# Values estimated by a neural network (not first-principles results)

Formula, Theory, Remark, Predicted Tauc gap [eV]
amorphous 45.3ZrO2-32TiO2-10.5Sc2O3-12.2HfO2 (mol%), ML-r²SCAN with HSE06's shift, a learned potential made the glass; this method failed a lab check, 4.40
a-Hf0.65Zr0.21Si0.14O0.819N0.787, ML-r²SCAN with HSE06's shift, a learned potential made the glass; this method failed a lab check, 3.31
a-As26Se37Te37, ML-r²SCAN with HSE06's shift, a learned potential made the glass; this method failed a lab check, 0.92
amorphous Ta43Al31Hf26 oxide, ML-r²SCAN with HSE06's shift, a learned potential made the glass; this method failed a lab check, 4.90
a-Ga17Sb4Te76S3, ML-r²SCAN with HSE06's shift, a learned potential made the glass; this method failed a lab check, 0.63
a-Sb54In24La4Si18, ML-r²SCAN with HSE06's shift, a learned potential made the glass; this method failed a lab check, 0.41
a-Ti0.67Al0.33O0.917N0.612, ML-r²SCAN with HSE06's shift, a learned potential made the glass; this method failed a lab check, 3.20
amorphous 73.9Nb2O5-26.1MgO (mol%), ML-r²SCAN with HSE06's shift, a learned potential made the glass; this method failed a lab check, 4.22
a-Sb19S43La24Se14, ML-r²SCAN with HSE06's shift, a learned potential made the glass; this method failed a lab check, 1.92
amorphous 94Y2O3-6Ta2O5 (mol%), ML-r²SCAN with HSE06's shift, a learned potential made the glass; this method failed a lab check, 5.13
a-Ga21Si11Se68, ML-r²SCAN with HSE06's shift, a learned potential made the glass; this method failed a lab check, 1.75
amorphous 34.2Lu2O3-52.3ZrO2-13.4HfO2 (mol%), ML-r²SCAN with HSE06's shift, a learned potential made the glass; this method failed a lab check, 5.27
amorphous Ge12In4Te84, ML-r²SCAN with HSE06's shift, a learned potential made the glass; this method failed a lab check, 0.58
amorphous 43.7Bi2O3-34.8Ta2O5-21.4TiO2 (mol%), ML-r²SCAN with HSE06's shift, a learned potential made the glass; this method failed a lab check, 3.89
amorphous Ta73Ti15Si12 oxide, ML-r²SCAN with HSE06's shift, a learned potential made the glass; this method failed a lab check, 4.53
a-Ge50Te20S30, ML-r²SCAN with HSE06's shift, a learned potential made the glass; this method failed a lab check, 0.56
a-In39As24P9Si28, ML-r²SCAN with HSE06's shift, a learned potential made the glass; this method failed a lab check, 1.04
amorphous 60TiO2-35HfO2-5GeO2 (mol%), ML-r²SCAN with HSE06's shift, a learned potential made the glass; this method failed a lab check, 4.15
amorphous Si22Ge22Te56, ML-r²SCAN with HSE06's shift, a learned potential made the glass; this method failed a lab check, 0.79
amorphous 84.4TiO2-15.6In2O3 (mol%), ML-r²SCAN with HSE06's shift, a learned potential made the glass; this method failed a lab check, 3.99
amorphous 78.6TeO2-10.2GeO2-9.2TiO2-2Al2O3 (mol%), ML-r²SCAN with HSE06's shift, a learned potential made the glass; this method failed a lab check, 3.64
amorphous Sb36Ge19S45, ML-r²SCAN with HSE06's shift, a learned potential made the glass; this method failed a lab check, 0.80
amorphous 37.9Al2O3-57.9HfO2-4.1SrO (mol%), ML-r²SCAN with HSE06's shift, a learned potential made the glass; this method failed a lab check, 5.78
a-Hf0.69Y0.18Si0.13O1.389N0.347, ML-r²SCAN with HSE06's shift, a learned potential made the glass; this method failed a lab check, 4.11
amorphous 98HfO2-2Bi2O3 (mol%), ML-r²SCAN with HSE06's shift, a learned potential made the glass; this method failed a lab check, 4.99
amorphous 50.3TiO2-19.8Ta2O5-29.9HfO2 (mol%), ML-r²SCAN with HSE06's shift, a learned potential made the glass; this method failed a lab check, 4.27
amorphous Si59Al27Li10Ba4 oxide, ML-r²SCAN with HSE06's shift, a learned potential made the glass; this method failed a lab check, 6.66
amorphous 35.6La2O3-31.8PbO-15.9Bi2O3-16.7ZrO2 (mol%), ML-r²SCAN with HSE06's shift, a learned potential made the glass; this method failed a lab check, 3.12
amorphous In47Zn20N18Ge15 oxide, ML-r²SCAN with HSE06's shift, a learned potential made the glass; this method failed a lab check, 2.79
amorphous Al90Zr10 oxide, ML-r²SCAN with HSE06's shift, a learned potential made the glass; this method failed a lab check, 5.67
amorphous Al40Si36B24 oxynitride with 36% N, ML-r²SCAN with HSE06's shift, a learned potential made the glass; this method failed a lab check, 5.31
a-Ge18Ag33S27Te22, ML-r²SCAN with HSE06's shift, a learned potential made the glass; this method failed a lab check, 0.84